Values estimated by a neural network for real and hypothetical materials (not first-principles results)

1. Co1 La1 O6 Te1 in P312: ML-r²SCAN mean lattice thermal conductivity with one isotope of each element at 300 K by the Boltzmann equation in r2SCAN 10 W/(m K)
2. At3 B2 Ga3 O30 Ra5 Sn2 in P1̄: ML-r²SCAN mean lattice thermal conductivity with one isotope of each element at 300 K by the Boltzmann equation in r2SCAN 1.7 W/(m K)
3. ScP₅ (scandium phosphide) in P2₁/m, at a temperature of 300 K: ML-r²SCAN isotopically pure lattice thermal conductivity 10 W/(m K)
4. NaTlTa₂O₆ (sodium thallium tantalum oxide) in Pnma: ML-r²SCAN mean lattice thermal conductivity with one isotope of each element at 300 K by the Boltzmann equation in r2SCAN 2.4 W/(m K)
5. Ag9 B1 S6 in P1: ML-r2SCAN+rVV10 mean lattice thermal conductivity with one isotope of each element at 300 K by the Boltzmann equation in r2SCAN 0.31 W/(m K)
6. Ra₃Lu₄O₉ (radium lutetium oxide) in R3̄: ML-r²SCAN mean lattice thermal conductivity with one isotope of each element at 300 K by the Boltzmann equation in r2SCAN 1.9 W/(m K)
7. Be5 S4 Se1 in I4̄m2, temperature: 300: ML-r2SCAN+rVV10 mean lattice thermal conductivity with one isotope of each element at 300 K by the Boltzmann equation in r2SCAN 83 W/(m K)
8. CaZrSnO5 in C2/c: ML-r²SCAN mean lattice thermal conductivity with one isotope of each element at 300 K by the Boltzmann equation in r2SCAN 1.8 W/(m K)
9. As3 Co5 S5 Sb2 in P1: ML-r2SCAN+rVV10 mean lattice thermal conductivity with one isotope of each element at 300 K by the Boltzmann equation in r2SCAN 12 W/(m K)
10. Al1 As8 In1 Sn3 Sr3 in Cc: ML-r²SCAN mean lattice thermal conductivity with one isotope of each element at 300 K by the Boltzmann equation in r2SCAN 0.8 W/(m K)
11. lanthanum trifluoride in P6₃cm, at a temperature of 300 K: ML-r²SCAN isotopically pure lattice thermal conductivity 2.5 W/(m K)
12. Ca6 Ge2 Na3 O14 Ta1 in C2/m, at a temperature of 300 K: ML-r²SCAN isotopically pure lattice thermal conductivity 3 W/(m K)
13. B1 Ca1 O3 Sr3 in P6₃/mmc: ML-r2SCAN+rVV10 mean lattice thermal conductivity with one isotope of each element at 300 K by the Boltzmann equation in r2SCAN 4 W/(m K)
14. thulium tantalate in I4₁/amd: ML-r²SCAN mean lattice thermal conductivity with one isotope of each element at 300 K by the Boltzmann equation in r2SCAN 6 W/(m K)
15. La2 O4 Po1 Si1 in Pbcm, at a temperature of 300 K: ML-r²SCAN isotopically pure lattice thermal conductivity 2.5 W/(m K)
16. GdAcV₂O₈ (gadolinium actinium vanadium oxide) in I4̄m2, temperature: 300: ML-r²SCAN mean lattice thermal conductivity with one isotope of each element at 300 K by the Boltzmann equation in r2SCAN 5 W/(m K)
17. MgCaAlF7 in P2/c: ML-r²SCAN mean lattice thermal conductivity with one isotope of each element at 300 K by the Boltzmann equation in r2SCAN 3.1 W/(m K)
18. CdY2S4 in Pnma, at 300 K: ML-r²SCAN isotopically pure lattice thermal conductivity 2.9 W/(m K)
19. Co1 In1 Ni3 O11 Sb2 in Cmc2₁, at a temperature of 300 K: ML-r2SCAN+U isotopically pure lattice thermal conductivity 7 W/(m K)
20. Cu₂CdP₈ (copper cadmium phosphide) in P1: ML-r2SCAN+rVV10 mean lattice thermal conductivity with one isotope of each element at 300 K by the Boltzmann equation in r2SCAN 1.9 W/(m K)
21. Zn₃BeO₄ (zinc beryllium oxide) in R3m: ML-r²SCAN mean lattice thermal conductivity with one isotope of each element at 300 K by the Boltzmann equation in r2SCAN 22 W/(m K)
22. Ag2Mg2TeO6 in C2/m, at 300 K: ML-r²SCAN isotopically pure lattice thermal conductivity 12 W/(m K)
23. CrSn₄O₁₁ (chromium tin oxide) in P1̄: ML-r²SCAN mean lattice thermal conductivity with one isotope of each element at 300 K by the Boltzmann equation in r2SCAN 10 W/(m K)
24. Cs₂CrF₅ (cesium chromium fluoride) in Pnma, at a temperature of 300 K: ML-r2SCAN+U isotopically pure lattice thermal conductivity 0.9 W/(m K)